Ga(BF4)3 (P63/m) by ML-r2SCAN+U+rVV10 => predicted least direct gap 7.24 eV
LiPtSbS2 (Pca21) by ML-DFT-HSE06 => predicted least direct gap 1.58 eV
Fr2LiCl3 (Pnma) by ML-PBE0 => predicted least direct gap 6.68 eV
Mg3Mo2O8(OH)2 (P21/c) by ML-DFT-r2SCAN => predicted least direct gap 4.43 eV
C26H20N6O12 (P-1) by ML-r2SCAN+rVV10 => predicted least direct gap 2.32 eV
Mg5Mo2H12 (R-3m) by ML-DFT-HSE06 => predicted least direct gap 1.73 eV
AgScSe2 (P212121) by ML-DFT-r2SCAN => predicted least direct gap 1.23 eV
NaFeCr4O8 (F-43m) by ML-r2SCAN+U => predicted least direct gap 1.78 eV
Mg3W2O8(OH)2 (P21/c) by ML-DFT-r2SCAN => predicted least direct gap 4.76 eV
CaTi3Co4O11 (C2/m) by ML-DFT-HSE06 => predicted least direct gap 3.23 eV
Tl2Cu2USe4 (C2/m) by ML-DFT-HSE06 => predicted least direct gap 1.70 eV
SrTbMn2O5 (P4/nmm) by ML-DFT-HSE06 (remark: 4f levels left out) => predicted least direct gap 1.41 eV
AgPdTaO4 (P4122) by ML-r2SCAN+U => predicted least direct gap 1.50 eV
CsCdAsBr6 (P312) by ML-r2SCAN+rVV10 => predicted least direct gap 3.39 eV
SrIn2O4 (P21/c) by ML-DFT-r2SCAN => predicted least direct gap 1.89 eV
LiSb2Se2I3Cl2 (C2/m) by ML-DFT-HSE06 => predicted least direct gap 1.67 eV